Formula	Space group	Case	Theory	Remark	Result
Ir28Pd4STe7	P-421c	neutral Te vacancy (V_Te), Te-rich conditions	ML-r2SCAN	-	defect formation energy 2.10 eV
ferroelectric orthorhombic HfO2 (100)/rhombohedral CdCl2 (0001) stack, coincidence cell 2	-	-	ML-r²SCAN+rVV10	this method failed a lab check	work of separation 0.27 J/m²
ordered Mg0.75Cd0.25S	Pmn21	native Mg interstitial (Mg_i), at the chemical potential limit most favorable to the defect	ML-r²SCAN with HSE06 band edges	further charges may be stable	formation energy with Fermi level in mid gap 1.40 eV
Ta0.5Mo0.4Ni0.1 glass	-	-	ML-r2SCAN	a learned potential made the glass	formation energy 0.15 eV/atom
F-43m CdSe(110) on Pbam Ca2SnO4(010), fit 2	-	-	ML-r²SCAN+rVV10 with HSE06 band edges	-	valence offset (film less substrate) 1.74 eV
Mg4HgTe4Se	Cm	-	ML-HSE06	-	predicted band gap 2.24 eV
Ge covered by TixHf1−xO2 (x = 0.6)	-	-	ML-r²SCAN with hybrid band edges	a learned potential made the glass; this method failed a lab check	electron barrier 1.49 eV
single-layer GaSe on an Ir (111) electrode	-	-	ML-r²SCAN+rVV10 with HSE06 band edges	this method failed a lab check	electron barrier 1.01 eV
P42/mnm MoO2(100) on Pnma CaSc2O4(100)	-	-	ML-r²SCAN+rVV10 with HSE06 band edges	this method failed a lab check	electron barrier 3.83 eV
Ge32Se22Si7Te39 glass	-	-	ML-r²SCAN+D3	a learned potential made the glass	formation energy -0.04 eV/atom
hexagonal CdSe (10-10)/tetragonal NbAs (001) stack	-	-	ML-r²SCAN+rVV10	this method failed a lab check	work of separation 2.30 J/m²
La0.72Lu0.14Al0.14OxNy glass (N/(N+O) = 0.5)	-	-	ML-r2SCAN	a learned potential made the glass	static dielectric constant 26.0
Ca2In2PbSc2Se12Y2	P-1	-	ML-r²SCAN+rVV10	without LO-TO splitting	top optical phonon 259 cm⁻¹
FeIn3Sc2	Fmmm	-	ML-r2SCAN	-	bulk modulus 74 GPa
Cl17H3K8Sn6	I4/mcm	(103) surface plane	ML-r²SCAN+rVV10	-	surface energy 0.25 J/m²
Ta2O5-Y2O3-Na2O glass (26 mol% Y2O3 and 17 mol% Na2O, balance Ta2O5)	-	-	ML-r²SCAN+rVV10	a learned potential made the glass	Young's modulus 88 GPa